{"compound": "Zn3InGaN4", "space_group": "C2/m", "method": "ML-r2SCAN", "formation energy from the elements [eV atom⁻¹]": -0.11}
{"compound": "InxGa1−xP (x = 0.4375)/InxGa1−xP (x = 0.75), (001) orientation, at the in-plane lattice constant of InP", "method": "ML-HSE06 + spin-orbit coupling", "remark": "this method failed a lab check", "ΔEc (In0.75Ga0.25P relative to In0.4375Ga0.5625P) [eV]": -0.14}
{"compound": "Ti5AcO2N2", "space_group": "C2/m", "method": "ML-r2SCAN", "rigidity modulus [GPa]": 100}
{"compound": "CoCO3", "space_group": "R-3c", "system": "neutral Co vacancy, Co-rich", "method": "ML-r2SCAN+U", "formation energy E_f [eV]": 4.95}
{"compound": "cubic perovskite rubidium calcium hydride", "method": "ML-r2SCAN+rVV10", "predicted band gap [eV]": 3.79}
{"compound": "two-layer TaNi2Te3", "method": "ML-r2SCAN+rVV10", "remark": "this method failed a lab check", "reversible work of separation per unit interface area [J/m^2]": 0.354}
{"compound": "hexagonal Si3N4 (10-10) deposited on orthorhombic Bi2SiO5 (110)", "method": "ML-r2SCAN+rVV10 with HSE06 band edges", "ΔEv (Si3N4 relative to Bi2SiO5) [eV]": 0.98}
{"compound": "bilayer ThSe3", "method": "ML-r2SCAN+rVV10", "remark": "this method failed a lab check", "reversible work of separation per unit interface area [J/m^2]": 0.277}
{"compound": "Y7Zr28InNiRu35", "space_group": "P1", "method": "ML-r2SCAN", "predicted band gap [eV]": 0.00}
{"compound": "SnMg2(PO4)2", "space_group": "P-3", "method": "ML-r2SCAN", "static εr": 13.1}
{"compound": "Cd2Al2S5", "space_group": "P21", "method": "ML-r2SCAN", "r2SCAN-BTE orientationally averaged lattice thermal conductivity at 300 K in the isotopically pure limit [W/mK]": 3.7}
{"compound": "RuAl(110) on Pd2Si(10−11) (Fe2P structure)", "method": "ML-r2SCAN+rVV10", "remark": "this method failed a lab check", "interfacial cleavage energy [J/m^2]": 3.18}